# ML estimates for real and hypothetical materials (not simulated directly)

crystal, space group, case, theory, remark, result
a-Al2O3–largely disordered AuTl interface, -, -, ML-DFT-r2SCAN, a learned potential made the glass; this method failed a lab check, gate electrode EWF 4.10 eV
Os3Ru on amorphous HfO2, -, -, ML-DFT-r2SCAN, a learned potential made the glass, W_sep (unrelaxed) 2.18 J/m2
P63/mmc Zr(0001) on Pmn21 Ag3PS4(010), -, -, ML-r²SCAN+rVV10, this method failed a lab check, work of separation W_sep 3.04 J/m2
PAg2Te6, No. 162, (2-1-12) surface plane, ML-optB86b-vdW, -, γ_surf 0.30 J/m2
Ca2MnTaO6 (calcium manganese tantalum oxide), No. 11, (001) surface plane, ML-DFT-r2SCAN, -, E_vac − E_VBM 4.80 eV
RaPTe3, No. 4, -, ML-r²SCAN+rVV10, -, effective mass of holes 1.00 m_e
Ti-Mg-Zn compound TiMg2Zn9, No. 166, -, ML-DFT-r2SCAN, -, Drude plasma frequency 3.77 eV
Bi-Pt-Au compound Bi2Pt3Au4, No. 12, -, ML-DFT-r2SCAN, -, Drude plasma frequency 4.45 eV
In7Ag36Sb22 (indium silver antimonide), No. 225, "neutral missing Ag atom, Ag-rich conditions", ML-r²SCAN+rVV10, -, defect formation energy 0.13 eV
Rh6Mo2Hg2AgMnLi3, No. 156, -, ML-r²SCAN+rVV10, -, G 49 GPa
Hf2SnTe2 (hafnium tin telluride), No. 139, (112) surface plane, ML-DFT-r2SCAN, -, work function 4.31 eV
TaN (10-11) [P-6m2]/PbF2 (110) [Fm-3m], -, -, ML-r²SCAN+rVV10 with HSE06 band edges, this method failed a lab check, E_c − E_F at the interface 1.63 eV
Sc2SO6, No. 150, -, ML-DFT-r2SCAN, without LO-TO splitting, highest phonon wavenumber at q = 0 (without LO–TO splitting) 966 1/cm
a-HfO2–Pd3Ni interface, -, -, ML-DFT-r2SCAN, a learned potential made the glass; this method failed a lab check, gate electrode EWF 4.79 eV
Ru3Sr4CO12, No. 156, "Sr vacancy migration, ion charge: 2, path: the easiest", ML-r²SCAN on a learned potential's paths, -, diffusion barrier 1.22 eV
VCoP (vanadium cobalt phosphide), No. 11, "Co(i) diffusion, path: the easiest", ML-r²SCAN on a learned potential's paths, -, diffusion barrier 1.14 eV